Values estimated by a neural network for possibly hypothetical materials.

With ML-r²SCAN, we obtain for a film of ReB2 on AlN(10-10) a specific interface energy γi of 3.7 J m⁻². Calculations on a film of ScCo on AlN(10-10) with ML-r²SCAN yield a specific interface energy γi of 1.7 J m⁻².